# Neural-network predictions for known or invented materials (not first-principles results)

Calculations on RbAg2GaV2O8 (P-3) (at a temperature of 300 K) with ML-r2SCAN+U yield a monoisotopic lattice thermal conductivity of 1.44 W m⁻¹ K⁻¹.
Calculations on Mg4V6N12S (I-43m) (at a temperature of 300 K) with ML-r2SCAN meta-GGA yield a monoisotopic lattice thermal conductivity of 19.9 W m⁻¹ K⁻¹.
With ML-r2SCAN+U, we obtain for RbCuF3 (rubidium copper fluoride) (Pm-3m) (at a temperature of 300 K) a monoisotopic lattice thermal conductivity of 3.12 W m⁻¹ K⁻¹.
With ML-r2SCAN meta-GGA, we obtain for Ca2GdSbO6 (P21/c) a r2SCAN-BTE orientationally averaged lattice thermal conductivity at 300 K in the isotopically pure limit of 3.22 W m⁻¹ K⁻¹.
With ML-r2SCAN+rVV10, we obtain for AlPS4 (P-3c1) (at a temperature of 300 K) a monoisotopic lattice thermal conductivity of 6.1 W m⁻¹ K⁻¹.
Calculations on BaSr2CdF8 (Ima2) (at 300 K) with ML-r2SCAN meta-GGA yield a monoisotopic lattice thermal conductivity of 1.85 W m⁻¹ K⁻¹.
With ML-r2SCAN meta-GGA, we obtain for C4H10O3S (P21/c) (at a temperature of 300 K) a monoisotopic lattice thermal conductivity of 1.39 W m⁻¹ K⁻¹.
With ML-r2SCAN+rVV10, we obtain for Sr2GeP2 (P21/c) (at a temperature of 300 K) a monoisotopic lattice thermal conductivity of 3.6 W m⁻¹ K⁻¹.
Calculations on Li16BeCl18 (lithium beryllium chloride) (C222) (temperature: 300) with ML-r2SCAN meta-GGA yield a r2SCAN-BTE orientationally averaged lattice thermal conductivity at 300 K in the isotopically pure limit of 1.76 W m⁻¹ K⁻¹.
With ML-r2SCAN+rVV10, we obtain for CdAlPS (R3m) a r2SCAN-BTE orientationally averaged lattice thermal conductivity at 300 K in the isotopically pure limit of 18.6 W m⁻¹ K⁻¹.
With ML-r2SCAN+rVV10, we obtain for CaPb4Se5 (calcium lead selenide) (R-3m) a r2SCAN-BTE orientationally averaged lattice thermal conductivity at 300 K in the isotopically pure limit of 1.16 W m⁻¹ K⁻¹.
Calculations on Al2SnS (aluminum tin sulfide) (I-42d) with ML-r2SCAN+rVV10 yield a r2SCAN-BTE orientationally averaged lattice thermal conductivity at 300 K in the isotopically pure limit of 9.6 W m⁻¹ K⁻¹.
With ML-r2SCAN meta-GGA, we obtain for CrC3N3H6S6 (R-3) a r2SCAN-BTE orientationally averaged lattice thermal conductivity at 300 K in the isotopically pure limit of 1.90 W m⁻¹ K⁻¹.
Calculations on GaTaO4 (gallium tantalum oxide) (C2/m) (at a temperature of 300 K) with ML-r2SCAN meta-GGA yield a monoisotopic lattice thermal conductivity of 9.1 W m⁻¹ K⁻¹.
With ML-r2SCAN meta-GGA, we obtain for Fr4Ta4Te3MoO24 (C2) (at a temperature of 300 K) a monoisotopic lattice thermal conductivity of 1.76 W m⁻¹ K⁻¹.
Calculations on In5NiRu2O16 (indium nickel ruthenium oxide) (Pmc21) (at a temperature of 300 K) with ML-r2SCAN meta-GGA yield a monoisotopic lattice thermal conductivity of 3.3 W m⁻¹ K⁻¹.
Calculations on URuS3 (uranium ruthenium sulfide) (Pnma) (at a temperature of 300 K) with ML-r2SCAN+rVV10 yield a monoisotopic lattice thermal conductivity of 4.1 W m⁻¹ K⁻¹.
With ML-r2SCAN+U, we obtain for Fr2NiF4 (francium nickel fluoride) (I4/mmm) (at a temperature of 300 K) a monoisotopic lattice thermal conductivity of 2.01 W m⁻¹ K⁻¹.
Calculations on In7BCl12 (R3) (at a temperature of 300 K) with ML-r2SCAN meta-GGA yield a monoisotopic lattice thermal conductivity of 0.240 W m⁻¹ K⁻¹.
With ML-r2SCAN meta-GGA, we obtain for Sc3O3N (Pnma) (at 300 K) a monoisotopic lattice thermal conductivity of 9.1 W m⁻¹ K⁻¹.
Calculations on K2H2GeO4 (P-1) (at a temperature of 300 K) with ML-r2SCAN meta-GGA yield a monoisotopic lattice thermal conductivity of 1.18 W m⁻¹ K⁻¹.
With ML-r2SCAN+rVV10, we obtain for SrLaCuTe2Se (Cmcm) (at 300 K) a monoisotopic lattice thermal conductivity of 1.55 W m⁻¹ K⁻¹.
With ML-r2SCAN meta-GGA, we obtain for LaAuGe (lanthanum gold germanide) (F-43m) (at a temperature of 300 K) a monoisotopic lattice thermal conductivity of 1.16 W m⁻¹ K⁻¹.
With ML-r2SCAN+rVV10, we obtain for LaOI (P4/nmm) (at 300 K) a monoisotopic lattice thermal conductivity of 5.4 W m⁻¹ K⁻¹.
With ML-r2SCAN meta-GGA, we obtain for willemite (Zn2SiO4) a r2SCAN-BTE orientationally averaged lattice thermal conductivity at 300 K in the isotopically pure limit of 6.4 W m⁻¹ K⁻¹.
With ML-r2SCAN+U, we obtain for Sc2TaCr4AgO12 (P21/m) (at a temperature of 300 K) a monoisotopic lattice thermal conductivity of 4.4 W m⁻¹ K⁻¹.
Calculations on Pb2PtCl6 (lead platinum chloride) (P21/c) (at a temperature of 300 K) with ML-r2SCAN+rVV10 yield a monoisotopic lattice thermal conductivity of 0.57 W m⁻¹ K⁻¹.
Calculations on CdGaMoO4 (R3m) (at 300 K) with ML-r2SCAN+U yield a monoisotopic lattice thermal conductivity of 13.1 W m⁻¹ K⁻¹.
With ML-r2SCAN+rVV10, we obtain for ScH2OsCl12 (Pna21) (temperature: 300) a r2SCAN-BTE orientationally averaged lattice thermal conductivity at 300 K in the isotopically pure limit of 0.49 W m⁻¹ K⁻¹.
With ML-r2SCAN+rVV10, we obtain for intermetallic RbBa3Na2Bi3 (C2) (at a temperature of 300 K) a monoisotopic lattice thermal conductivity of 0.81 W m⁻¹ K⁻¹.
Calculations on SrCrP2O7 (P21/c) (at 300 K) with ML-r2SCAN+U yield a monoisotopic lattice thermal conductivity of 2.41 W m⁻¹ K⁻¹.
With ML-r2SCAN+U+rVV10, we obtain for Tl2V3Br8 (thallium vanadium bromide) (C2/m) (at a temperature of 300 K) a monoisotopic lattice thermal conductivity of 0.84 W m⁻¹ K⁻¹.